Estimates from a network trained on simulations for real and hypothetical materials (not first-principles results).

We ran ML-r²SCAN+rVV10 on amorphous Mg0.51Si0.41B0.08O1.344N0.071 (remark: a learned potential made the glass) and found that its E_form is -2.8 eV/atom.

We ran ML-r2SCAN meta-GGA on Ag2SiTeO6 (R3) (remark: without LO-TO splitting) and found that its ω_max(Γ) is 750 cm-1.

When VCr2Ni6(0 0 1) (C222) is calculated with ML-r2SCAN meta-GGA, the work function Φ is 4.7 eV.

We ran ML-r2SCAN meta-GGA on Ti2W (C2/m) and found that its resistivity ρ at 300 K is 61 micro-ohm cm.

We ran ML-r2SCAN meta-GGA on Ru3In deposited on a-Al2O3 (remark: a learned potential made the glass; this method failed a lab check) and found that its metal gate effective work function is 4.2 eV.

When CsMgFe2Se2O10 (Cmcm) is calculated with ML-r²SCAN+U, the rigidity modulus is 33 GPa.

We ran ML-r2SCAN meta-GGA on Zr2IrSi2(0 1 1) (Immm) and found that its γ_surf is 2.1 J/m².

When Mn5Ga2Sn2 (Cmce) is calculated with ML-r2SCAN meta-GGA, the formation energy from the elements is -0.1 eV/atom.